ML-HSE06 with spin-orbit coupling where it matters, averaged at 300 K, over all directions predicts that AuScO3 in Imma, #74 (carriers: holes) has a mean hole mass in HSE06 of 1.51 mₑ. ML-r2SCAN+U gives MnPdReO6 in C2/c, #15 a hole mass of 2.32 m_e. ML-r2SCAN+rVV10 gives PtSe2Cl2 in C2/m, #12 a hole mass of 0.86 m_e. ML-r2SCAN+rVV10 predicts that TlPbBr2I in Cmcm, #63 has a hole mass of 0.91 m_e. ML-r2SCAN meta-GGA gives Ni(N3)2 in Fddd, #70 a hole mass of 3.05 m_e. ML-r2SCAN meta-GGA predicts that Zn3InAlO6 in R3m, #160 has a hole mass of 2.55 m_e. ML-r2SCAN+rVV10 gives Tl2CeNa2Se4 in Ima2 a hole mass of 1.11 m_e. ML-r2SCAN+rVV10 predicts that Ti10H20Cl2CuN4O10 in P-1, #2 has a hole mass of 16.4 m_e. ML-r2SCAN+rVV10 predicts that CsNaAuBi in P2_1/m, #11 has a hole mass of 0.94 m_e. ML-r2SCAN meta-GGA gives Rb4KTcO6 in Pbca, #61 a hole mass of 14.7 m_e. ML-r2SCAN meta-GGA predicts that Ni3Nb2O8 in P-1 has a hole mass of 5.7 m_e. ML-r2SCAN, averaged at 300 K, over all directions gives Ba3TiO5 in Amm2 a mean hole mass of 1.87 mₑ.